These calculated values have been blurred a little, so none is exact.

Within approximate r2SCAN, the metastable (+4/+5) charge transition level above the VBM for a N–Al defect pair (NO–AlHf) in ordered Hf₀.₅Zr₀.₅O₂ (Pc, an ordered alloy) (remark: Al_Hf–N_O(+4) has rearranged away from the named sites) comes to -0.2 eV.
What does approximate HSE06 give for the metastable (0/+1) charge transition level above the VBM of a H–Sc defect pair (Hᵢ–Sc_Al) in AlN (aluminum nitride)? about 4.4 eV.
If you need the metastable (+6/+7) charge transition level above the VBM for a vacancy–C defect pair (VO–CO) in ferroelectric orthorhombic hafnia (remark: the host may rearrange around C_O–v_O(+6); C_O–v_O(+6) may not be converged), approximate HSE06 gives 1.3 eV.
This section concerns a H–Zn defect pair (Hᵢ–Zn_Al) in AlN (aluminum nitride), whose metastable (-1/0) charge transition level above the VBM in approximate HSE06 is 4.94 eV.
Question: For a Zn–C defect pair (ZnIn–CP) in InP (indium(III) phosphide), what is the metastable (0/+1) charge transition level above the VBM in approximate r2SCAN? Answer: about -0.47 eV.
For C incorporated on the O sublattice (CO) in bixbyite indium(III) oxide (remark: C_O(+6) may not be converged), the metastable (+5/+6) charge transition level above the VBM expected from approximate HSE06 is 0.8 eV.
